Surrogate-model predictions

Q: What does ML-estimated r2SCAN+rVV10 give for hexagonal LaCu2(10-10)/tetragonal AgAlTe2(110) (remark: this method failed a lab check: work of separation)?
A: The W_sep is 1.47 J m-2.

Q: What does ML-estimated r2SCAN+rVV10 give for hexagonal Er(0001)/cubic RuAl(100)?
A: The W_sep is 5.04 J m-2.

Task: estimate the ML-estimated r2SCAN+rVV10 result for tetragonal SnO2(110)/cubic AgBr(110).
Answer: W_sep 0.81 J m-2

Q: What does ML-estimated r2SCAN+rVV10 give for Fm-3m Cu(110) on P21/m HfTe3(001)?
A: The W_sep is 1.36 J m-2.

Q: What does ML-estimated r2SCAN+rVV10 give for I4/mcm W2B(001) on Pm-3m YZn(100)?
A: The W_sep is 4.07 J m-2.

Q: What does ML-estimated r2SCAN+rVV10 give for hexagonal CrSb(10-10)/tetragonal NbAs(001)?
A: The W_sep is 2.88 J m-2.

Q: What does ML-estimated r2SCAN+rVV10 give for CaSnO3(001) with a Zr(0001) overlayer (remark: this method failed a lab check: a work of adhesion's change between two substrates)?
A: The W_sep is 4.68 J m-2.

Task: estimate the ML-estimated r2SCAN+rVV10 result for Pm-3m TaIr3(111) on Pm-3m YbIn(110).
Answer: W_sep 3.28 J m-2

Task: estimate the ML-estimated r2SCAN+rVV10 result for hexagonal YCo5(11-21)/hexagonal Ru(10-10).
Answer: W_sep 4.39 J m-2

Task: estimate the ML-estimated r2SCAN+rVV10 result for cubic K2S(111)/orthorhombic BaCO3(001).
Answer: W_sep 0.56 J m-2

Q: What does ML-estimated r2SCAN+rVV10 give for hexagonal TaB2(0001)/tetragonal TiAl3(001)?
A: The W_sep is 5.07 J m-2.

Q: What does ML-estimated r2SCAN+rVV10 give for Fd-3m LaNi2(100) on C2/m MgV2O6(10-1) (remark: this method failed a lab check: work of separation)?
A: The W_sep is 2.76 J m-2.

Task: estimate the ML-estimated r2SCAN+rVV10 result for cubic TaC(100)/orthorhombic Cu2ZnSiS4(110) (remark: this method failed a lab check: work of separation).
Answer: W_sep 0.76 J m-2

Q: What does ML-estimated r2SCAN+rVV10 give for cubic MgAu(110)/hexagonal ZnO(11-20) (remark: this method failed a lab check: work of separation)?
A: The W_sep is 1.61 J m-2.

Q: What does ML-estimated r2SCAN+rVV10 give for cubic Li(111)/hexagonal GaS(0001) (remark: this method failed a lab check: work of separation)?
A: The W_sep is 0.68 J m-2.

Task: estimate the ML-estimated r2SCAN+rVV10 result for tetragonal TaTe4(100)/hexagonal Pd2Ge(10-10).
Answer: W_sep 1.36 J m-2

Task: estimate the ML-estimated r2SCAN+rVV10 result for C-terminated WC(0001) with a TiAl(101) overlayer (remark: this method has passed no lab check, and failed one on pairs that react).
Answer: W_sep 7.76 J m-2

Task: estimate the ML-estimated r2SCAN+rVV10 result for orthorhombic Ta5B6(010)/trigonal SnS2(0001) (remark: this method failed a lab check: work of separation).
Answer: W_sep 1.97 J m-2

Task: estimate the ML-estimated r2SCAN+rVV10 result for cubic Cu(110)/orthorhombic BaMgF4(010) (remark: this method failed a lab check: work of separation).
Answer: W_sep 0.48 J m-2

Q: What does ML-estimated r2SCAN+rVV10 give for hexagonal PdTe(0001)/hexagonal BaAgSb(0001) (remark: this method failed a lab check: work of separation)?
A: The W_sep is 1.07 J m-2.

Task: estimate the ML-estimated r2SCAN+rVV10 result for hexagonal LiPd(0001)/cubic GeTe(111) (remark: this method failed a lab check: work of separation).
Answer: W_sep 1.44 J m-2

Q: What does ML-estimated r2SCAN+rVV10 give for rhombohedral RbTmS2(0001)/monoclinic PbTi3O7(001)?
A: The W_sep is 0.71 J m-2.

Q: What does ML-estimated r2SCAN+rVV10 give for P42/mnm CrO2(110) on P6/mmm ThNi2(0001)?
A: The W_sep is 3.81 J m-2.

Q: What does ML-estimated r2SCAN+rVV10 give for Mo2B(101) with a Zr(0001) overlayer (remark: this method has passed no lab check, and failed one on pairs that react)?
A: The W_sep is 4.75 J m-2.

Task: estimate the ML-estimated r2SCAN+rVV10 result for orthorhombic Sb2S3(100)/orthorhombic CaBr2(010).
Answer: W_sep 0.22 J m-2

Q: What does ML-estimated r2SCAN+rVV10 give for P63/mmc Tm(0001) on P-62m TaN(10-11)?
A: The W_sep is 3.8 J m-2.

Q: What does ML-estimated r2SCAN+rVV10 give for Pm-3m TmTl(110) on P4/mmm TaRu(110)?
A: The W_sep is 3.21 J m-2.

Q: What does ML-estimated r2SCAN+rVV10 give for hexagonal VB2(10-12)/cubic TbAs(100)?
A: The W_sep is 2.52 J m-2.

Q: What does ML-estimated r2SCAN+rVV10 give for orthorhombic TaB(001)/orthorhombic Mg2SiO4(100) (remark: this method failed a lab check: work of separation)?
A: The W_sep is 1.71 J m-2.

Task: estimate the ML-estimated r2SCAN+rVV10 result for Ni2B(112) with a RuAl(110) overlayer (remark: this method has passed no lab check, and failed one on pairs that react).
Answer: W_sep 4.37 J m-2

Q: What does ML-estimated r2SCAN+rVV10 give for trigonal AgScSe2(0001)/hexagonal ZnO(0001)A?
A: The W_sep is 1.35 J m-2.

Q: What does ML-estimated r2SCAN+rVV10 give for TiO2(112) (I41/amd)/cubic Cu3TaSe4(110)?
A: The W_sep is 0.43 J m-2.